Pt impurity in Ti at T = 600 K / ML-r2SCAN / free energy of segregation to grain boundaries: -0.42 eV
orthorhombic GeF2(100)/rhombohedral Bi(0001), lattice match 2 / ML-r2SCAN+rVV10 (remark: this method failed a lab check) / work of separation: 0.26 J/m²
orthorhombic Sr2ZnPdO5 (No. 36), H(i) center / ML-HSE06 (remark: further charges may be stable) / transition level above valence band (0/-1): 1.82 eV
In0.0625Al0.9375P0.9375Sb0.0625/SiGe (34.375% Ge) interface, strained to GaAs (001) / ML-HSE06 with spin–orbit coupling (remark: this method failed a lab check) / electron barrier from the first layer into the second: -0.05 eV
amorphous Fe62B25Ni13 / ML-r2SCAN (remark: a learned potential made the glass; the modulus is about 15% above a fully relaxed glass's) / Young's modulus: 181 GPa
orthorhombic Y4Fe38C5 (No. 25) / ML-r2SCAN / bulk modulus: 145 GPa
tetragonal YRuGaSb3 (No. 139) / ML-r2SCAN / phonon-limited resistivity at 300 K: 53 μΩ cm
Mg6Ga2N (Fm-3m) / ML-SCAN / predicted band gap: 0.00 eV
trigonal BaCaMnAsN (No. 150), (0001) face / ML-r2SCAN / ionization energy: 2.16 eV
amorphous (Ti0.54Hf0.39Si0.07)O2 / ML-r2SCAN (remark: a learned potential made the glass) / static dielectric constant: 21.9
amorphous Zn-B-Ga-O (cation ratio Zn:B:Ga = 44:38:18) / ML-r2SCAN+rVV10 (remark: a learned potential made the glass) / Young's modulus: 77 GPa
orthorhombic LaSc2Si2Te (No. 59), (001) face / ML-r2SCAN / surface energy: 0.29 J/m2
hexagonal K3Sb(10-10) on tetragonal CuInS2(101) / ML-r2SCAN+rVV10 with HSE06 band edges / valence offset (film less substrate): 0.80 eV
NiSnOSe (P-1) / ML-r2SCAN and HSE06 / static dielectric constant: 25.8
orthorhombic V3NiGe3 (No. 62), (110) face / ML-r2SCAN / work function: 4.59 eV
triclinic B6H16C6O7 (No. 2) / ML-r2SCAN / mean lattice thermal conductivity with one isotope of each element at 300 K by the Boltzmann equation in r2SCAN: 1.39 W/(m K)
tetragonal Fe4Pd5 (No. 139) / ML-r2SCAN / plasma frequency: 5.69 eV
triclinic Cu2ZnIn2Se5 (No. 2) / an ML model of an optimally tuned hybrid with spin-orbit coupling / predicted band gap: 0.95 eV
CdSeTe (62.5% Te)/CdMgSe (37.5% Cd) interface, strained to ZnTe (001) / ML-HSE06 with spin–orbit coupling (remark: this method failed a lab check) / hole barrier from the first layer into the second: 1.16 eV
triclinic NaSr4Y2Pa3As10 (No. 2), temperature: 300 / ML-r2SCAN / mean lattice thermal conductivity with one isotope of each element at 300 K by the Boltzmann equation in r2SCAN: 3.8 W/(m K)
Fe3CoAl4 (P4/mmm) / ML-r2SCAN (remark: without LO-TO splitting) / highest zone-center phonon frequency: 392 cm-1
orthorhombic Sc2RuP (No. 38) / ML-r2SCAN / formation energy: -1.00 eV/atom
amorphous Si54Al30Ta16 oxynitride with 21% N / ML-HSE06 (remark: a learned potential made the glass) / predicted gap with tail states: 3.90 eV
cubic W (No. 229), single gallium impurity atom / ML-r2SCAN / heat of solution from its element: 0.75 eV